Estimates, from a fitted model

For each compound: ML-estimated elastic constant C13 [gigapascals]; ML-estimated average atomic volume [Å³/atom]; ML-estimated melting temperature [K]
Mn₃Ge₀.₅Si₀.₅ | 31, 12.73, 1500
Li₂CuSi₂ | 38, 14.58, 1100
Pt₅Ge₂ | 180, 15.06, 1300
ErVSe₄ | 25, 23.7, 1400
DyOF (dysprosium oxyfluoride) | 90, 13.18, 2400
Na3CoCu3F11 | 43, 11.94, 960
LaBrS | 34, 28.2, 1500
tetragonal PbSiO₄ (I4₁/amd) | 100, 12.32, 1400
Ba4OF6 | 42, 19.89, 1600
Ni₅As₃O₁₂F | 100, 10.85, 1600
Ca₀.₉₈Mn₀.₀₂Te₂K₂ | 12, 39.3, 1100
Ho0.95Nd0.05 | 23, 31.2, 1600
Tc₀.₈₅W₀.₁₅ | 180, 14.56, 2300
tetragonal NdCo₂B₂C (I4/mmm) | 120, 11.30, 1900
Sr₂GeO₄ (strontium orthogermanate) | 57, 15.02, 2100
CaNiC₂O₆ | 71, 10.37, 1400
CaH₂WO₅ | 37, 11.75, 1100
BO4N | 16, 11.42, 500
Ba2Y3Mg4 | 20, 33.4, 1000
YbSeF | 32, 18.75, 1700
K₃ReNi₃Te₂Cl₂₁ | 8, 26.2, 590
F₂ | 2.7, 15.15, 78
Sr(HO)₂ | 10, 11.96, 1000
NaC₃ | 14, 14.27, 1100
tetragonal CeAl₂B₂C (I4/mmm) | 49, 12.91, 2000
hexagonal MgSi₂ (P6₃/mmc) | 33, 19.69, 1100
K₂Yb₆CuBrF₂₁ | 36, 13.93, 1300